Estimates for ideal, clean interfaces

crystal  theory  remark  result
hexagonal GaS(0001) on a rhombohedral Al₂O₃(0001) substrate  ML-r2SCAN+rVV10  -  work per unit area to separate the interface into two free surfaces 0.4 J m-2
cubic LaMg(110) on an orthorhombic Ti₆Ge₅(011) substrate  ML-r2SCAN+rVV10  -  work per unit area to separate the interface into two free surfaces 2.1 J m-2
CsCl-type VTc(111) on a rhombohedral PdCoO₂(0001) substrate  ML-r2SCAN+rVV10  -  work per unit area to separate the interface into two free surfaces 5.3 J m-2
rhombohedral Bi₄Se₃(0001) on a cubic TmAu(111) substrate  ML-r2SCAN+rVV10  -  work per unit area to separate the interface into two free surfaces 2.3 J m-2
rhombohedral perovskite LaCuO₃(01-12) on a cubic ZrRu(110) substrate  ML-r2SCAN+rVV10  -  work per unit area to separate the interface into two free surfaces 6.4 J m-2
Pnma LaYO3(100) on Fd-3m Mg2GeO4(110)  ML-r2SCAN+rVV10  -  work per unit area to separate the interface into two free surfaces 2.8 J m-2
tetragonal Mo₂B(001) on a rhombohedral NaLuS₂(10-14) substrate  ML-r2SCAN+rVV10  this method failed a lab check: work of separation  work per unit area to separate the interface into two free surfaces 1.5 J m-2
hexagonal CuAlO₂(10-10) on a cubic SrTiO₃(100) substrate  ML-r2SCAN+rVV10  -  work per unit area to separate the interface into two free surfaces 0.9 J m-2
hexagonal Zr₅Al₃C(10-10) on an AlB2-type YbSi₂(10-11) substrate  ML-r2SCAN+rVV10  -  work per unit area to separate the interface into two free surfaces 2.1 J m-2
TiAl(101) on Sn-ended Ti2SnC(0001) (211 MAX structure)  ML-r2SCAN+rVV10  this method has passed no lab check, and failed one on pairs that react  reversible work per unit area to separate the interface into two free surfaces 2.8 J m-2
TiO₂(100) (P4₂/mnm) on a tetragonal LuPO₄(100) substrate  ML-r2SCAN+rVV10  -  work per unit area to separate the interface into two free surfaces 0.5 J m-2
hexagonal close-packed Lu(0001) on a TiO₂(100) (P4₂/mnm) substrate  ML-r2SCAN+rVV10  this method failed a lab check: work of separation  work per unit area to separate the interface into two free surfaces 2.8 J m-2
trigonal Ta₂C(10-10) on a hexagonal WC(10-10) substrate  ML-r2SCAN+rVV10  -  work per unit area to separate the interface into two free surfaces 5.9 J m-2
cubic CuI(110) on a tetragonal GeO₂(100) substrate  ML-r2SCAN+rVV10  -  work per unit area to separate the interface into two free surfaces 0.4 J m-2
C2/c CaAl4O7(110) on P63/mmc InSe(0001)  ML-r2SCAN+rVV10  -  work per unit area to separate the interface into two free surfaces 0.4 J m-2
Pm-3m MgAg(110) on Fm-3m Na2Se(111)  ML-r2SCAN+rVV10  this method failed a lab check: work of separation  work per unit area to separate the interface into two free surfaces 0.4 J m-2
film of Pd(111) on Re-terminated rhenium diboride-structured ReB₂(0001)  ML-r2SCAN+rVV10  this method has passed no lab check, and failed one on pairs that react  reversible work per unit area to separate the interface into two free surfaces 5 J m-2
tetragonal Ti₅Se₄(110) on a NaCl-type ThSe(100) substrate  ML-r2SCAN+rVV10  -  work per unit area to separate the interface into two free surfaces 0.9 J m-2
Fm-3m Al(111) on R-3 MgTiO3(0001)  ML-r2SCAN+rVV10  this method failed a lab check: work of separation  work per unit area to separate the interface into two free surfaces 1.3 J m-2
tetragonal Cr₅B₃(001) on a cubic AlAs(100) substrate  ML-r2SCAN+rVV10  this method failed a lab check: work of separation  work per unit area to separate the interface into two free surfaces 4.1 J m-2
hexagonal YCu₅(0001) on an orthorhombic SrCaSn(001) substrate  ML-r2SCAN+rVV10  this method failed a lab check: work of separation  work per unit area to separate the interface into two free surfaces 1.9 J m-2
monoclinic GeS₂(001) on a tetragonal Ga₂Te₅(100) substrate  ML-r2SCAN+rVV10  -  work per unit area to separate the interface into two free surfaces 0.2 J m-2
antifluorite Ir₂P(100) on a cubic SrHg(110) substrate  ML-r2SCAN+rVV10  -  work per unit area to separate the interface into two free surfaces 2.8 J m-2
hexagonal NbN(10-11) on a hexagonal MoN(10-11) substrate  ML-r2SCAN+rVV10  -  work per unit area to separate the interface into two free surfaces 5.5 J m-2
α-Ta(100) on a cubic PbTe(111) substrate  ML-r2SCAN+rVV10  this method failed a lab check: work of separation  work per unit area to separate the interface into two free surfaces 2.5 J m-2
rhombohedral Ni₃C(10-14) on an α-W(110) substrate  ML-r2SCAN+rVV10  -  work per unit area to separate the interface into two free surfaces 4.9 J m-2
P-3m1 SrMg2Sb2(0001) on Fm-3m CaO(100)  ML-r2SCAN+rVV10  -  work per unit area to separate the interface into two free surfaces 0.8 J m-2
cubic BaSe(100) on a hexagonal InGaO₃(0001) substrate  ML-r2SCAN+rVV10  -  work per unit area to separate the interface into two free surfaces 0.7 J m-2
P4/nmm BaHfN2(001) on Pnnm FeP2(101)  ML-r2SCAN+rVV10  -  work per unit area to separate the interface into two free surfaces 1.2 J m-2
Pm-3m BaMoO3(100) on F-43m HfPdSn(100)  ML-r2SCAN+rVV10  this method failed a lab check: work of separation  work per unit area to separate the interface into two free surfaces 1.8 J m-2
I4/mcm Cr5B3(001) on Fm-3m LiF(100)  ML-r2SCAN+rVV10  this method failed a lab check: work of separation  work per unit area to separate the interface into two free surfaces 1.2 J m-2
B2 TmTl(111) on a cubic MgAu(111) substrate  ML-r2SCAN+rVV10  -  work per unit area to separate the interface into two free surfaces 2.2 J m-2